Neural-network predictions (not first-principles results):

[ML-r²SCAN] amorphous B68Si23Ga9 oxide (remark: a learned potential made the glass): total dielectric constant (electronic + ionic) = 3.9
[ML-r²SCAN] non-crystalline Zr₀.₆La₀.₁₆Lu₀.₁₃Y₀.₁₁O₁.₈ (remark: a learned potential made the glass): total dielectric constant (electronic + ionic) = 22
[ML-r²SCAN] non-crystalline Ge₀.₂₉Sb₀.₂₄S₀.₄₇ (remark: a learned potential made the glass): total dielectric constant (electronic + ionic) = 18
[ML-r²SCAN] non-crystalline Ti₀.₇₂Zr₀.₁₉La₀.₀₅W₀.₀₄O₂.₀₁₅ (remark: a learned potential made the glass): total dielectric constant (electronic + ionic) = 29
[ML-r²SCAN] non-crystalline Ta₀.₅₆Zn₀.₄₄O₁.₈₄ (remark: a learned potential made the glass): total dielectric constant (electronic + ionic) = 17
[ML-r²SCAN] non-crystalline Nb₀.₆₃Ti₀.₂₆Ta₀.₀₆Ba₀.₀₅O₂.₂₉₅ (remark: a learned potential made the glass): total dielectric constant (electronic + ionic) = 25
[ML-r²SCAN] amorphous Ti74Au26 oxide (remark: a learned potential made the glass): total dielectric constant (electronic + ionic) = 30
[ML-r²SCAN] non-crystalline B₀.₅₃Ba₀.₃Ti₀.₁₇O₁.₄₃₅ (remark: a learned potential made the glass): total dielectric constant (electronic + ionic) = 10